Short answer: ML-estimated elastic constant C33 of CaKF3 is 123 GPa.